These calculated values have been blurred a little, so none is exact

wurtzite GaN [P63mc], Mn on Ga's site next to interstitial H | approximate HSE06 | +2/+1 thermodynamic level (from VBM) 0.48 eV
monoclinic HfO2, La on Hf's site next to Sc on Hf's site | approximate HSE06 | binding energy for La_Hf(-1) + Sc_Hf(-1) → La_Hf–Sc_Hf(-2) 0.11 eV